Surrogate-model predictions

## Fm-3m CoSi2(110) on I4/mcm W2B(101)
estimated r²SCAN+rVV10 results
work per unit area to separate the interface into two free surfaces: 4.45 J m-2

## body-centered cubic Na(100) with an orthorhombic NbB(010) overlayer
estimated r²SCAN+rVV10 results
work per unit area to separate the interface into two free surfaces: 1.08 J m-2

## Pm-3m ScPt3(110) on I4/mmm Pt2Si(112)
estimated r²SCAN+rVV10 results
work per unit area to separate the interface into two free surfaces: 4.26 J m-2

## cubic NbO(100) with a TiAl3-type NbGa<sub>3</sub>(001) overlayer
estimated r²SCAN+rVV10 results
work per unit area to separate the interface into two free surfaces: 3.5 J m-2

## hexagonal NbB<sub>2</sub>(0001) with a tetragonal Sn(110) overlayer
estimated r²SCAN+rVV10 results
work per unit area to separate the interface into two free surfaces: 3.4 J m-2

## Cu(001) on Y-ended YB2(11−21) (aluminium diboride structure)
estimated r²SCAN+rVV10 results
remark: this method has passed no lab check, and failed one on pairs that react
reversible work per unit area to separate the interface into two free surfaces: 2.73 J m-2

## CsCl-type ErMg(100) with a cubic ScSb(100) overlayer
estimated r²SCAN+rVV10 results
work per unit area to separate the interface into two free surfaces: 1.86 J m-2

## cubic CaO(100) with a monoclinic TaSb<sub>2</sub>(10-1) overlayer
estimated r²SCAN+rVV10 results
remark: this method failed a lab check: work of separation
work per unit area to separate the interface into two free surfaces: 0.47 J m-2

## Pm-3m PdCu3(111) on P-3m1 MgAl2C2(0001)
estimated r²SCAN+rVV10 results
remark: this method failed a lab check: work of separation
work per unit area to separate the interface into two free surfaces: 2.24 J m-2

## trirutile ZnSb<sub>2</sub>O<sub>6</sub>(101) with a cubic ThO<sub>2</sub>(111) overlayer
estimated r²SCAN+rVV10 results
work per unit area to separate the interface into two free surfaces: 1.09 J m-2

## zinc-blende BN(110) with a cubic LaRh<sub>2</sub>(110) overlayer
estimated r²SCAN+rVV10 results
remark: this method failed a lab check: work of separation
work per unit area to separate the interface into two free surfaces: 1.84 J m-2

## cubic CoGa(111) with an orthorhombic Mo<sub>2</sub>C(101) overlayer
estimated r²SCAN+rVV10 results
work per unit area to separate the interface into two free surfaces: 4.76 J m-2

## tetragonal Nb<sub>4</sub>N<sub>5</sub>(100) with a hcp Er(10-11) overlayer
estimated r²SCAN+rVV10 results
work per unit area to separate the interface into two free surfaces: 3.81 J m-2

## P63/mmc CuS(0001) on I-42d CuAlS2(101)
estimated r²SCAN+rVV10 results
remark: this method failed a lab check: work of separation
work per unit area to separate the interface into two free surfaces: 0.7 J m-2

## cubic AgCl(100) with a monoclinic CuAl(001) overlayer
estimated r²SCAN+rVV10 results
remark: this method failed a lab check: work of separation
work per unit area to separate the interface into two free surfaces: 1.54 J m-2

## P-62m Pd2Ge(10-10) on Fm-3m Ag(111)
estimated r²SCAN+rVV10 results
work per unit area to separate the interface into two free surfaces: 2.34 J m-2

## film of Ir(001) on IrSi(011)
estimated r²SCAN+rVV10 results
remark: this method has passed no lab check, and failed one on pairs that react
reversible work per unit area to separate the interface into two free surfaces: 4.48 J m-2

## cubic Ge(110) with a tetragonal AgLaOS(001) overlayer
estimated r²SCAN+rVV10 results
work per unit area to separate the interface into two free surfaces: 1.23 J m-2

## cubic SrF<sub>2</sub>(111) with a rhombohedral RbTbSe<sub>2</sub>(0001) overlayer
estimated r²SCAN+rVV10 results
work per unit area to separate the interface into two free surfaces: 0.18 J m-2

## Pm-3m KMgF3(100) on Pnma Sb2Se3(100)
estimated r²SCAN+rVV10 results
work per unit area to separate the interface into two free surfaces: 0.24 J m-2

## tetragonal Pb<sub>2</sub>ZrTiO<sub>6</sub>(100) [perovskite (110)] with a tetragonal SnO<sub>2</sub>(100) overlayer
estimated r²SCAN+rVV10 results
work per unit area to separate the interface into two free surfaces: 2.51 J m-2

## hexagonal TiB<sub>2</sub>(0001) with a cementite-type Cr<sub>3</sub>C(010) overlayer
estimated r²SCAN+rVV10 results
work per unit area to separate the interface into two free surfaces: 6.82 J m-2

## R-3m PdCoO2(01-15) on Fddd Sc2Te3(001)
estimated r²SCAN+rVV10 results
remark: this method failed a lab check: work of separation
work per unit area to separate the interface into two free surfaces: 1.49 J m-2

## FeSi-type PdGa(100) with a hexagonal Tb(10-10) overlayer
estimated r²SCAN+rVV10 results
work per unit area to separate the interface into two free surfaces: 2.88 J m-2

## orthorhombic perovskite BaTiO<sub>3</sub>(100) with a tetragonal SrGa<sub>4</sub>(112) overlayer
estimated r²SCAN+rVV10 results
remark: this method failed a lab check: work of separation
work per unit area to separate the interface into two free surfaces: 1.07 J m-2

## wurtzite-stannite Cu<sub>2</sub>CdSiS<sub>4</sub>(110) with a cuprite Cu<sub>2</sub>O(111) overlayer
estimated r²SCAN+rVV10 results
work per unit area to separate the interface into two free surfaces: 0.94 J m-2

## face-centered cubic Th(100) with a cubic Ta<sub>3</sub>Al<sub>2</sub>C(100) overlayer
estimated r²SCAN+rVV10 results
work per unit area to separate the interface into two free surfaces: 3.55 J m-2

## film of CoAl(110) on VN(001)
estimated r²SCAN+rVV10 results
remark: this method has passed no lab check, and failed one on pairs that react
reversible work per unit area to separate the interface into two free surfaces: 1.98 J m-2

## cubic InP(111)B with a cubic InAs(111)A overlayer
estimated r²SCAN+rVV10 results
work per unit area to separate the interface into two free surfaces: 2.19 J m-2

## body-centered cubic Na(100) with a cubic MgAg(100) overlayer
estimated r²SCAN+rVV10 results
work per unit area to separate the interface into two free surfaces: 1.13 J m-2

## B1 MgO(100) with a tetragonal SrNb<sub>4</sub>O<sub>6</sub>(001) overlayer
estimated r²SCAN+rVV10 results
remark: this method failed a lab check: work of separation
work per unit area to separate the interface into two free surfaces: 1.79 J m-2

## chalcopyrite-type ZnSnSb<sub>2</sub>(110) with a cubic YIr<sub>2</sub>(110) overlayer
estimated r²SCAN+rVV10 results
remark: this method failed a lab check: work of separation
work per unit area to separate the interface into two free surfaces: 2.72 J m-2